ML-r2SCAN gives SrGeIr2 (Pnma, orthorhombic) a ΔHf of -0.48 eV atom⁻¹.
ML-r2SCAN predicts that the Mg3In2S6(131) surface (C2/m, monoclinic) has a surface energy γ of 0.39 J m-2.
ML-BEEF-vdW, on RPBE's structures predicts that the (211) surface of Mg3BeO4 (P-43m) has an energy of adsorption Ead of oxygen at the BEEF-vdW level of 1.20 eV.
ML-r2SCAN predicts that Ba2Ti4SnPtO14 (P-421m) has a bulk modulus B0 of 139 GPa.
ML-r²SCAN+rVV10 gives Vac_Se^{0} in CdSc2Se4 (P6_3mc, hexagonal) (Se-rich conditions) an E_f of 2.86 eV.
ML-r²SCAN+rVV10 with HSE06 band edges predicts that a film of orthorhombic Ag3Sn (021) on tetragonal CuGaTe2 (103), fit 3 (remark: this method failed a lab check) has an n-type SBH of 0.86 eV.
ML-PBEsol predicts that the Y8GeP6(2-1-16) surface (R-3, rhombohedral) has a surface energy γ of 0.96 J m-2.
ML-DD-RSH-CAM predicts that S_Ba in BaRa3Pd4S12 (C2/m, monoclinic) (remark: further charges may be stable) has an E(1+/0) - E_VBM of 0.48 eV.
ML-r²SCAN with HSE06 band edges predicts that N_Se in Mg2GeSe4 (Pnma, orthorhombic) (at the chemical potential limit most favorable to the defect) (remark: further charges may be stable) has a formation energy ΔEf with the Fermi level at the center of the bandgap of 2.28 eV.
ML-r²SCAN+rVV10 gives KNa2Sc5C2Cl10 (R3) a me* of 2.57 m_0.
ML-PBEsol gives Sr3La6Ge12Ir3Pt4 (Pc) a ΔHf of -0.89 eV atom⁻¹.
ML-r²SCAN with HSE06 band edges predicts that the PdIn/ZnO (0001) contact (remark: this method failed a lab check) has an n-type SBH of -0.09 eV.
ML-r²SCAN+U predicts that Cr3Rh2O12 (R-3, rhombohedral) has a ΔHf of -1.41 eV atom⁻¹.
ML-r²SCAN+rVV10 predicts that amorphous Te19In22Se59 (remark: a learned potential made the glass) has a Young's modulus of 24.3 GPa.
ML-HSE06 gives PdSnS4 (P-3m1) an estimated energy gap of 1.16 eV.
ML-r²SCAN+rVV10 with HSE06 band edges gives the single-layer SnSe2/RhTe2 interface (remark: this method failed a lab check) an n-type SBH of 0.17 eV.
ML-r2SCAN gives NaTlGa2Te4 (P4/mcc, tetragonal) a static k value of 27.6.
ML-r2SCAN predicts that Al3In4GaCl16 (P1) (at 300 K) has a lattice contribution to thermal conductivity in the isotopically pure limit of 0.240 W/(m·K).
ML-r²SCAN+rVV10 predicts that two-layer ZrPS3 (remark: this method failed a lab check) has a work of adhesion (Wad) of 0.258 J m-2.
ML-r²SCAN+rVV10 with HSE06 band edges predicts that the single-layer WS2/NbN (100) interface (remark: this method failed a lab check) has an n-type SBH of 0.24 eV.
ML-r²SCAN with HSE06 band edges gives MoAl5 on c-BN(001) (remark: this method failed a lab check) an n-type SBH of 2.85 eV.
ML-r²SCAN+rVV10 predicts that Zr2TiO6 (P4_2/mnm, tetragonal) has a G-modulus of 104 GPa.
ML-r²SCAN+rVV10 gives the H17C21N5O20(010) surface (P2_12_12_1, orthorhombic) a surface energy γ of 0.19 J m-2.
ML-r²SCAN+rVV10 gives non-crystalline Sb24Se11Si11Te54 (remark: a learned potential made the glass) a Young's modulus of 17.6 GPa.
ML-r2SCAN predicts that Ti3Ca on amorphous SiO2 (remark: a learned potential made the glass) has an unrelaxed work of adhesion of 2.71 J m-2.
ML-r²SCAN+rVV10 gives K3NaMgWO6 (P-1, triclinic) a G-modulus of 46.2 GPa.
ML-r²SCAN+rVV10 with HSE06 band edges predicts that R-3m Ca2AsI(10-14) on P42/mnm TiO2(100) has a barrier height for holes going from the film to the substrate of 2.76 eV.
ML-HSE06 + spin-orbit coupling predicts that the junction between In0.625Al0.25Ga0.125As and InAsP (P fraction 0.75) on In0.625Al0.375As(001) (remark: this method failed a lab check) has a barrier height for holes going from the first layer to the second layer of 0.17 eV.
ML-r²SCAN with HSE06 band edges predicts that N_O in TeO2 (tellurium dioxide) (P2_12_12_1, orthorhombic) (remark: further charges may be stable) has an acceptor ionization energy (0/1-) of 1.25 eV.
an ML model of a dielectric-dependent hybrid + spin-orbit coupling gives the junction between PbTiO3 and LaScO3 on PbSnO3(001) (remark: this method failed a lab check) a barrier height for electrons going from the first layer to the second layer of 2.76 eV.
ML-HSE06 predicts that SrBeBiH (P3m1, trigonal) has an estimated energy gap of 1.69 eV.
ML-r²SCAN+rVV10 with HSE06 band edges predicts that CuZn(110) on Li2O(111) (antifluorite structure) has an n-type SBH of 5.25 eV.